# Output of a DFT surrogate for materials that may not exist (not simulated directly)

Q: What does ML-DFT (r2SCAN) give for Na8Al6H2Si6O27 (No. 1)?
A: The modulus of rigidity is 31.6 GPa.

Q: What does ML-DFT (r2SCAN) give for Sn3GaN (No. 63)?
A: The formation energy is 0.06 eV atom⁻¹.

Task: estimate the ML-r2SCAN+rVV10 result for the (101) facet of Sr2GaSiP (No. 11).
Answer: IP 3.25 eV

Q: What does ML-r2SCAN+rVV10 give for the (15-2) facet of CsInSb4 (No. 15)?
A: The γ_surf is 0.40 J m⁻².

Q: What does ML-DFT (r2SCAN) give for Gd2AlO3Br (No. 107)?
A: The formation energy is -3.02 eV atom⁻¹.

Task: estimate the ML-r2SCAN+rVV10 result for an AgMg(110) coating on B-terminated YB2(0001) (remark: this method failed a lab check).
Answer: ideal work of separation (W_sep) 3.42 J m⁻²

Q: What does ML-DFT (r2SCAN) give for Ir5W3 (No. 123)?
A: The plasma frequency is 6.00 eV.

Task: estimate the ML-r2SCAN+rVV10 result for the (110) facet of K2Bi2US6 (No. 12).
Answer: IP 4.20 eV

Q: What does ML-DFT (r2SCAN) give for Sr2CuV3O10 (No. 123)?
A: The modulus of rigidity is 29.6 GPa.

Task: estimate the ML-HSE06 + SOC result for the InGaSb (In fraction 0.3125)/InGaAs (In fraction 0.8125) heterojunction, strained to InP (001) (remark: this method failed a lab check).
Answer: conduction-band offset (second layer minus the first layer) -0.81 eV

Task: estimate the ML-DFT (r2SCAN) result for La3Hf3ScMoO12 (No. 12).
Answer: ε_inf 5.92

Q: What does ML-DFT (r2SCAN) give for the interface between largely disordered Tl3Ni and a-Al2O3 (remark: a learned potential made the glass; this method failed a lab check)?
A: The effective work function is 3.79 eV.

Task: estimate the ML-DFT (r2SCAN) result for Ca5AgAu4 (P4/mmm).
Answer: plasma frequency 6.29 eV

Q: What does ML-hybrid DFT (HSE06) give for Si4HgPo3Au2S10 (No. 8)?
A: The predicted electronic band gap is 1.49 eV.

Q: What does ML-DFT (r2SCAN) give for the interface between crystalline W3Ta and a-ZrO2 (remark: a learned potential made the glass; this method failed a lab check)?
A: The effective work function is 3.90 eV.

Q: What does ML-r2SCAN+rVV10 give for PtAlS4 (No. 12)?
A: The modulus of rigidity is 25.4 GPa.

Task: estimate the ML-DFT-PBEsol result for Cs2Sr3YTl6Pd4 (R3m).
Answer: resistivity ρ at 300 K 62 uOhm cm

Q: What does ML-PBEsol + SOC give for Fe3Co2Ir9Ru (No. 5)?
A: The resistivity ρ at 300 K is 56 uOhm cm.

Q: What does ML-DFT (r2SCAN) give for Sr2Rh4SnBi3 (No. 115)?
A: The plasma frequency is 3.62 eV.

Q: What does ML-DFT (LDA) give for the (10-10) facet of Tl2Al7 (No. 166)?
A: The γ_surf is 0.70 J m⁻².

Task: estimate the ML-DFT (r2SCAN) result for La4RaMo2O12 (C2/m).
Answer: modulus of rigidity 51 GPa

Q: What does ML-r2SCAN+U+rVV10 give for TlNiInCl4 (No. 11)?
A: The electron effective mass m* is 8.4 m_0.

Q: What does ML-r2SCAN+U give for Ag23VO24 (No. 129)?
A: The predicted electronic band gap is 0.00 eV.

Task: estimate the ML-DFT (r2SCAN) result for IrGe2 (No. 220).
Answer: predicted electronic band gap 0.00 eV